# Predictions of a model fitted to DFT for materials that may not exist (not calculations)

ML-r²SCAN+rVV10 predicts that amorphous (Al2O3)0.62(Ta2O5)0.231(HfO2)0.148 (remark: a learned potential made the glass) has a formation energy of -3.20 eV/atom.

ML-r²SCAN+rVV10 gives amorphous In74Hf23Sn3 oxide (remark: a learned potential made the glass) a formation energy of -2.28 eV/atom.

ML-r²SCAN+rVV10 predicts that amorphous Sc0.41Si0.39Y0.2O0.448N0.832 (remark: a learned potential made the glass) has a formation energy of -2.22 eV/atom.

ML-r²SCAN+rVV10 predicts that amorphous Y60Si21Hf19 oxynitride with 30% N (remark: a learned potential made the glass) has a formation energy of -3.04 eV/atom.

ML-r²SCAN+rVV10 predicts that amorphous (Nb2O5)0.351(HfO2)0.649 (remark: a learned potential made the glass) has a formation energy of -3.24 eV/atom.

ML-r²SCAN+rVV10 gives amorphous Zr37Mg13C50 (ρ = 2.626 g/cm³) (remark: a learned potential made the glass) a formation energy of -0.16 eV/atom.

ML-r²SCAN+rVV10 predicts that amorphous Cu66B34 oxide (remark: a learned potential made the glass) has a formation energy of -1.64 eV/atom.

ML-r²SCAN predicts that amorphous Zr77Ta18W5 (remark: a learned potential made the glass) has a formation energy of 0.18 eV/atom.